intermetallic ZnCr8Fe4Sn3 (space group #123)
functional: ML-r²SCAN
plasmonic quality −ε1/ε2 at 633 nm: 0.01

Y2GeFe (space group R3m)
functional: ML-r2SCAN+rVV10
interband ε2 (5 eV): 7.24

intermetallic Ta4AlIr (space group #65)
functional: ML-r²SCAN
density: 15.6 g/cm³

Cu4AsSn (space group F-43m)
functional: ML-r²SCAN
cohesive energy with spin-orbit coupling: 3.48 eV/atom